Surrogate-model predictions

gallium monoarsenide, carbon dopant on an arsenic site adjacent to a native gallium interstitial by estimated DFT-HSE06 → pair binding energy (E_F at midgap, isolated defects minus complex) 0.83 eV
zinc-blende SiGe, bismuth dopant on a silicon site adjacent to sodium at an interstitial site, an ordered alloy by ML-estimated DFT-HSE06 → pair binding energy (E_F at the VBM, isolated defects minus complex) -0.2 eV
alpha-tin(II) oxide [#129], indium dopant on a tin site adjacent to a silicon dopant on a tin site by ML-DFT-HSE06 → pair binding energy (E_F at the VBM, isolated defects minus complex) 0.14 eV
monoclinic gallia, manganese dopant on a gallium site adjacent to hydrogen at an interstitial site by ML-DFT-HSE06 → pair binding energy (Mn_Ga^{0} + H_i^{+} → (Mn_Ga–H_i)^{+}, isolated defects minus complex) 0.13 eV
baddeleyite (zirconium oxide), fluorine dopant on an oxygen site adjacent to a rhenium dopant on a zirconium site by estimated DFT-HSE06 → pair binding energy (F_O^{0} + Re_Zr^{2-} → (F_O–Re_Zr)^{2-}, isolated defects minus complex) 0.41 eV
bixbyite In2O3 [Ia-3], interstitial H next to interstitial H by ML-DFT-HSE06 → pair binding energy (E_F at the CBM, isolated defects minus complex) -0.28 eV
rutile SnO2 [P42/mnm], Se on O's site next to interstitial vanadium (V, which isn't a vacancy) by ML-predicted DFT-HSE06 → pair binding energy (Se_O^{0} + vanadium_i^{+} → (Se_O–vanadium_i)^{+}, isolated defects minus complex) 0.36 eV
4H-carborundum [#186], platinum dopant on a carbon site adjacent to a native carbon interstitial by surrogate DFT-HSE06 → pair binding energy (Pt_C^{+} + C_i^{+} → (Pt_C–C_i)^{2+}, isolated defects minus complex) 2 eV